| formula | space group | case | functional | remark | donor level (1+/0) above E<sub>v</sub> [eV] |
|---|---|---|---|---|---|
| Y2Mg3Mn3As2P4 | R3m | P vacancy | ML-HSE | further charges may be stable | 0.9 |
| MgTeP2 | I-42d | I on Te's site | ML-r2SCAN with HSE06 band edges | further charges may be stable | 1.4 |
| ZnMoTeO<sub>6</sub> | P2<sub>1</sub>2<sub>1</sub>2 | Au dopant on a Zn site (AuZn) | ML-HSE | further charges may be stable | 1.5 |
| Li5ReO6 | C2/m | Nb on Re's site | ML-r2SCAN with HSE06 band edges | further charges may be stable | 1.2 |
| Na3VO3Se | P21/m | C on O's site | ML-HSE | further charges may be stable | 1.6 |
| potassium zinc trifluoride | P6<sub>3</sub>/mmc | S dopant on a F site (SF) | ML-r2SCAN with HSE06 band edges | further charges may be stable | 2.0 |
| Ba<sub>3</sub>Ti<sub>2</sub>O<sub>6</sub>(O<sub>2</sub>) | C2/m | Ba interstitial (Ba<sub>i</sub>) | ML-HSE | further charges may be stable | 3.9 |
| orthorhombic lutetium tungstate | - | Lu-on-W antisite defect (LuW) | ML-HSE | further charges may be stable | 2.3 |
| monoclinic SrHfSi2O7 | C2 | Hf_i | ML-r2SCAN with HSE06 band edges | further charges may be stable | 5.8 |
| Ti<sub>2</sub>In<sub>2</sub>Si<sub>3</sub>Mo<sub>6</sub>O<sub>22</sub> | P-1 | interstitial Zn atom (Zn<sub>i</sub>) | ML-r2SCAN with HSE06 band edges | further charges may be stable | 2.0 |
| SrLaLuO<sub>4</sub> | P1 | Lu-on-La antisite defect (LuLa) | ML-r2SCAN with HSE06 band edges | further charges may be stable | 0.6 |
| Ag<sub>24</sub>CAs<sub>7</sub>HS<sub>31</sub> | Cm | As-on-Ag antisite defect (AsAg) | ML-r2SCAN with HSE06 band edges | further charges may be stable | 0.6 |
| FrGaTe<sub>2</sub> | I4/mcm | Fr interstitial (Fr<sub>i</sub>) | ML-r2SCAN with HSE06 band edges | further charges may be stable | 1.6 |
| diruthenium trisilicide | Pbcn | Sb dopant on a Si site (SbSi) | ML-r2SCAN with HSE06 band edges | further charges may be stable | 1.1 |
| lutetium orthoniobate | P2/c | C dopant on an O site (CO) | ML-r2SCAN with HSE06 band edges | further charges may be stable | 3.0 |
| Be2HgSe3 | Cc | Pm on Hg's site | ML-r2SCAN+rVV10 with HSE06 band edges | further charges may be stable; 4f levels left out | 2.2 |
| BaGaAlS<sub>4</sub> | P4/nbm | missing S atom (VS) | ML-r2SCAN+rVV10 with HSE06 band edges | further charges may be stable | 1.7 |
| Sc2(CO2)3 | R-3c | Ta on Sc's site | ML-r2SCAN with HSE06 band edges | further charges may be stable | 3.6 |
| Cu2ZnSnS4 | I-42m | Zn on Cu's site | ML-HSE | further charges may be stable | 1.1 |
| Mg<sub>3</sub>SiPN<sub>5</sub> | P2<sub>1</sub>2<sub>1</sub>2<sub>1</sub> | N interstitial (N<sub>i</sub>) | ML-DD-RSH-CAM | further charges may be stable | 2.0 |
| MgCuP | Pnma | Bi dopant on a Mg site (BiMg) | ML-HSE | further charges may be stable | 0.4 |
| Y<sub>12</sub>Si<sub>5</sub>S<sub>28</sub> | P3 | S-on-Si antisite defect (SSi) | ML-HSE | further charges may be stable | 1.0 |
| calcium metastannate | C2 | Ca interstitial (Ca<sub>i</sub>) | ML-HSE | further charges may be stable | 4.0 |
| Ba<sub>3</sub>(BO<sub>3</sub>)P | P6<sub>3</sub>/mmc | P-on-B antisite defect (PB) | ML-r2SCAN with HSE06 band edges | further charges may be stable | 0.1 |
| Sc<sub>2</sub>CrO<sub>6</sub> | P2<sub>1</sub>2<sub>1</sub>2<sub>1</sub> | O interstitial (O<sub>i</sub>) | ML-r2SCAN with HSE06 band edges | further charges may be stable | 1.4 |
| SrZn2Si2O7 | Cmcm | O vacancy | ML-r2SCAN with HSE06 band edges | further charges may be stable | 2.2 |
| CdIn<sub>4</sub>P<sub>4</sub>Se | R3m | Pr dopant on a Cd site (PrCd) | ML-HSE | further charges may be stable; 4f levels left out | 1.3 |
| calcium molybdenum oxide | I4<sub>1</sub>/a | Re dopant on a Mo site (ReMo) | ML-r2SCAN with HSE06 band edges | further charges may be stable | 3.5 |
| MgHg2S3 | Cmc21 | interstitial H | ML-r2SCAN+rVV10 with HSE06 band edges | further charges may be stable | 1.7 |
| Na<sub>2</sub>MnO<sub>3</sub> | P-42<sub>1</sub>m | missing O atom (VO) | ML-r2SCAN with HSE06 band edges | further charges may be stable | 1.6 |
| Ga4GeO8 | C2/m | interstitial Ge | ML-HSE | further charges may be stable | 3.9 |
| triclinic disilver dimolybdate | - | missing O atom (VO) | ML-HSE | further charges may be stable | 2.4 |